Note: every value here is a machine-learned estimate of the named method's result; none was calculated or measured. Some random noise has been added.

[ML-predicted r2SCAN] The segregation energy (negative when the best interface site is more stable than a site inside the semiconductor) for the Zn-on-Si substitution at the interface of Cu on Si(110) (remark: an idealized interface) is -1.39 eV.
Using ML-predicted r2SCAN, we find that the interface segregation energy (referenced to the dopant inside the semiconductor, negative if the best interface site attracts it) for an interface between CoSi and SiGe(001) containing N on the Si sublattice (remark: an idealized interface) is -1.3 eV.
For Mg on the Si sublattice at the interface that Si(001) forms with Ti2N (remark: an idealized interface), ML-predicted r2SCAN gives the segregation energy per atom (most stable interface position minus a position inside the semiconductor) as -2.17 eV.
The predicted segregation energy (minimum dopant energy over interface sites minus its energy within the semiconductor) for substitutional In where Au2Ga meets Si(110) (remark: an idealized interface), using ML-predicted r2SCAN, is -1.2 eV.
Result for the Au/Ge(111) heterointerface hosting the Hf_i defect (remark: an idealized interface), ML-predicted r2SCAN level, interface segregation energy: -2.13 eV.
Evaluating the minimum segregation energy (interface minus semiconductor interior, at the most favourable site) for an extra C atom between lattice sites at the junction of YGe and Ge(001) (remark: an idealized interface) with ML-predicted r2SCAN gives -3.1 eV.
Question: For substitutional Be at the SiGe(001) face beneath a layer of Re (hcp) (remark: an idealized interface), what is the best-site segregation energy (interface minus semiconductor interior) in ML-predicted r2SCAN? Answer: about -1.23 eV.
For B at an interstitial site at the plane of contact between Sc and SiGe(001) (remark: an idealized interface), ML-predicted r2SCAN gives the bulk-to-interface transfer energy (dopant energy at the best interface site minus that in the semiconductor) as about -3.31 eV.
The short answer is that the ML-predicted r2SCAN segregation energy (dopant energy at the best interface site minus that inside the semiconductor) for the Sc_i defect in the interfacial region of ZrH/Si(110) (remark: an idealized interface) is about -2.7 eV.
In this work, the interface segregation energy for interstitial B at the boundary between SiGe(001) and a film of Ti5Si3 (Mn5Si3 type) (remark: an idealized interface) at the ML-predicted r2SCAN level is about -4.8 eV.
Estimated dopant segregation energy (positive if the dopant prefers the semiconductor interior to every interface site) for an interface between Ag3Sb and Si(111) containing the Pd interstitial (remark: an idealized interface) (ML-predicted r2SCAN): -1.7 eV.
